All results below come from a machine-learned surrogate that estimates what the named method would give; none is a calculation or measurement. Some random noise has been added.

When the TiAl(101)/CrB-type TaB(111) interface with O at a coverage of 0.71 ML (remark: this method has passed no lab check, and failed one on pairs that react) is treated with surrogate r2SCAN+rVV10, the impurity-modified work of separation is 1.57 J/m2.
Turning to the first-neighbour pair formed by an extra C atom between lattice sites and Cr at an interstitial site in CaF2 (Fm-3m), the surrogate HSE06 neutral-pair binding energy amounts to 6.97 eV.
Next is an extra Au atom between lattice sites sitting between the ScGe (CrB type) film and the SiGe(001) surface (remark: an idealized interface), where surrogate r2SCAN puts the interfacial dopant segregation energy at -1.1 eV.
At the surrogate HSE06 level, the pair binding energy (energy of the isolated neutral defects minus that of the neutral pair) for Pt substituting for Ga paired with an interstitial Ta atom at nearest-neighbour distance in In0.5Ga0.5As, with In and Ga in alternate (001) planes (the real alloy is mostly random) is about 1.8 eV.
System: substitutional C at the plane of contact between TiNiGa and Ge(110) (remark: an idealized interface); functional: surrogate r2SCAN; interfacial segregation energy: about -2.5 eV.
In surrogate r2SCAN, the dopant segregation energy (positive if the dopant prefers the semiconductor interior to every interface site) associated with Ga occupying one Si site at the interface between Rh2Ge and SiGe(001) (remark: an idealized interface) is -0.30 eV.
Next is substitutional B on the Ge site directly beside one F atom in place of a host Si atom in SiGe, ordered as zinc blende (the real alloy is random), where surrogate HSE06 puts the pairing energy (isolated neutral defects minus neutral pair, positive if bound) at about 1.5 eV.
[surrogate HSE06] The neutral-state binding energy for the Si_N substitutional defect and Cl at a site normally held by N on neighbouring sites in wurtzite AlN is 3.81 eV.
Checked the surrogate r2SCAN segregation energy (best interface site versus semiconductor bulk, negative values favour pile-up) for an interstitial F atom placed at the CaAl2-on-Si(111) interface (remark: an idealized interface) and got -3.71 eV.
The entry for a single Ru interstitial in the interfacial region of ZrC/Si(111) (remark: an idealized interface) records the surrogate r2SCAN segregation energy (minimum dopant energy over interface sites minus its energy within the semiconductor) as -2.7 eV.
Surrogate r2SCAN interface segregation energy (referenced to the dopant inside the semiconductor, negative if the best interface site attracts it) for a single S interstitial placed at the HfW2-on-Si(110) interface (remark: an idealized interface): -3.1 eV.
Using surrogate HSE06, we find that the incremental interstitial binding energy for an interstitial W atom bound to a complex of one vacancy and one Sb on adjoining lattice sites in silicon (remark: all defects neutral) is 2.98 eV.
In the case of the Na interstitial paired with interstitial vanadium at nearest-neighbour distance in SiGe (F-43m), the binding energy (neutral pair relative to its separate neutral parts, positive if bound) from surrogate HSE06 is 1.1 eV.
The defect-pair binding energy obtained with surrogate HSE06 for a defect pair in α-Al2O3 with Sc at an interstitial site next to Cl at a site normally held by O (remark: all defects neutral) is about -1.8 eV.
The binding energy (energy released when two neutral defects form a neutral pair) that surrogate HSE06 assigns to Au on the Si sublattice paired with the Ta-on-Si substitution at nearest-neighbour distance in silicon is about 1.43 eV.
